Compound & Space group & Method & Remark & Result \\
\hline
magnesium niobium oxide Mg₅Nb₄O₁₅ & P1 & ML-DFT-PBEsol & - & modulus of rigidity (G) 73 GPa \\
ZrTaAl₅Co₄Pd₂ (100) surface & I4̄m2 & ML-DFT-r2SCAN & - & work function φ 4.57 eV \\
AlP(110)–PdSb interface & - & ML-r2SCAN with HSE06 band edges & this method failed a lab check & E_c − E_F at the interface 0.94 eV \\
a-Sb-Si-Nb (44 at.% Si and 12 at.% Nb, balance Sb) & - & ML-DFT-r2SCAN & a learned potential made the glass & ε_s 21.7 \\